# Approximate values from a learned model (not simulated directly)

amorphous boron silicon oxynitride (Si/(B+Si) = 0.46, N/(N+O) = 0.48)
functional: ML-r2SCAN with HSE06's shift
remark: a learned potential made the glass; this method failed a lab check
estimated Tauc gap: 4.96 eV

amorphous Ge₀.₂₆Te₀.₁₁S₀.₆₃
functional: ML-r2SCAN with HSE06's shift
remark: a learned potential made the glass; this method failed a lab check
estimated Tauc gap: 1.84 eV

amorphous Te₀.₄₉Zn₀.₃₇Mg₀.₁₄O₁.₄₉
functional: ML-r2SCAN with HSE06's shift
remark: a learned potential made the glass; this method failed a lab check
estimated Tauc gap: 3.70 eV

amorphous Si₀.₉Lu₀.₁O₁.₉₅
functional: ML-r2SCAN with HSE06's shift
remark: a learned potential made the glass; this method failed a lab check
estimated Tauc gap: 6.91 eV

amorphous Mg₀.₅₃Al₀.₄₇O₁.₂₃₅
functional: ML-r2SCAN with HSE06's shift
remark: a learned potential made the glass; this method failed a lab check
estimated Tauc gap: 4.74 eV

amorphous Sn₀.₈₃Si₀.₁₁Sc₀.₀₆O₁.₉₇
functional: ML-r2SCAN with HSE06's shift
remark: a learned potential made the glass; this method failed a lab check
estimated Tauc gap: 2.57 eV

amorphous Mo77Te23 oxide
functional: ML-r2SCAN with HSE06's shift
remark: a learned potential made the glass; this method failed a lab check
estimated Tauc gap: 3.72 eV

amorphous Y₀.₄₈Ta₀.₄Zr₀.₁₂O₁.₉₆
functional: ML-r2SCAN with HSE06's shift
remark: a learned potential made the glass; this method failed a lab check
estimated Tauc gap: 5.00 eV

amorphous aluminum barium silicon lanthanum oxynitride (Ba/(Al+Ba+Si+La) = 0.18, Si/(Al+Ba+Si+La) = 0.16, La/(Al+Ba+Si+La) = 0.04, N/(N+O) = 0.22)
functional: ML-r2SCAN with HSE06's shift
remark: a learned potential made the glass; this method failed a lab check
estimated Tauc gap: 4.77 eV

amorphous Zr₀.₈₂Hf₀.₀₉Ta₀.₀₉O₂.₀₄
functional: ML-r2SCAN with HSE06's shift
remark: a learned potential made the glass; this method failed a lab check
estimated Tauc gap: 4.98 eV

amorphous Fe₀.₁As₀.₀₄Te₀.₅₅S₀.₃₁
functional: ML-r2SCAN with HSE06's shift
remark: a learned potential made the glass; this method failed a lab check
estimated Tauc gap: 0.71 eV

amorphous La₀.₅₉Mg₀.₄₁O₁.₂₉₅
functional: ML-r2SCAN with HSE06's shift
remark: a learned potential made the glass; this method failed a lab check
estimated Tauc gap: 4.91 eV

amorphous aluminum boron silicon oxynitride (B/(Al+B+Si) = 0.25, Si/(Al+B+Si) = 0.18, N/(N+O) = 0.12)
functional: ML-r2SCAN with HSE06's shift
remark: a learned potential made the glass; this method failed a lab check
estimated Tauc gap: 5.86 eV

amorphous Al₀.₄₅Ta₀.₄₅Ti₀.₁O₂
functional: ML-r2SCAN with HSE06's shift
remark: a learned potential made the glass; this method failed a lab check
estimated Tauc gap: 4.53 eV

amorphous La₀.₃₇Al₀.₃₅Si₀.₂₈O₁.₆₄
functional: ML-r2SCAN with HSE06's shift
remark: a learned potential made the glass; this method failed a lab check
estimated Tauc gap: 6.22 eV

amorphous Ge₀.₁₈Sb₀.₁₅Se₀.₆₇
functional: ML-r2SCAN with HSE06's shift
remark: a learned potential made the glass; this method failed a lab check
estimated Tauc gap: 1.66 eV

amorphous Ba₀.₁₇Te₀.₆₃Se₀.₂
functional: ML-r2SCAN with HSE06's shift
remark: a learned potential made the glass; this method failed a lab check
estimated Tauc gap: 0.91 eV

amorphous Ti14As12Si5Te69
functional: ML-r2SCAN with HSE06's shift
remark: a learned potential made the glass; this method failed a lab check
estimated Tauc gap: 0.83 eV

amorphous hafnium silicon oxynitride (Si/(Hf+Si) = 0.18, N/(N+O) = 0.5)
functional: ML-r2SCAN with HSE06's shift
remark: a learned potential made the glass; this method failed a lab check
estimated Tauc gap: 3.44 eV

amorphous Ge₀.₂₄Sb₀.₂Se₀.₅₆
functional: ML-r2SCAN with HSE06's shift
remark: a learned potential made the glass; this method failed a lab check
estimated Tauc gap: 1.16 eV

amorphous Ge₀.₀₆Sb₀.₄₃Se₀.₅₁
functional: ML-r2SCAN with HSE06's shift
remark: a learned potential made the glass; this method failed a lab check
estimated Tauc gap: 0.96 eV

amorphous Si₀.₇₄Zr₀.₂₆O₂
functional: ML-r2SCAN with HSE06's shift
remark: a learned potential made the glass; this method failed a lab check
estimated Tauc gap: 5.94 eV

amorphous Li₀.₁₆Se₀.₄₇S₀.₃₇
functional: ML-r2SCAN with HSE06's shift
remark: a learned potential made the glass; this method failed a lab check
estimated Tauc gap: 1.69 eV

amorphous Ti₀.₀₃As₀.₁₃S₀.₈₄
functional: ML-r2SCAN with HSE06's shift
remark: a learned potential made the glass; this method failed a lab check
estimated Tauc gap: 2.08 eV